- orthorhombic Hf2PdIr5 (Ibam): ML-DFT-r2SCAN Fermi-level DOS including spin-orbit effects 0.632 per eV per atom
- Rb2PuF6 (P-3m1): ML-r²SCAN+U electron effective mass in the ab plane 34 mₑ
- tetragonal KCa6Hf3Au2 (I4/mmm): ML-DFT-r2SCAN fraction of daylight transmitted by a 10-nm-thick film 40.2 %
- monoclinic Cs3H7PbI2Br2N2 (P2/m): ML-DFT-HSE06 predicted electronic band gap E_g with SOC included 2.99 eV